Neural-network predictions for materials that may not exist.

* LuLaO3 [Pnma]: ML-DFT (r2SCAN) vibrational free energy (100 K) 48 meV/atom
* Pd4TiCl [C2/m]: ML-DFT (r2SCAN) reflectance (650 nm) 53 %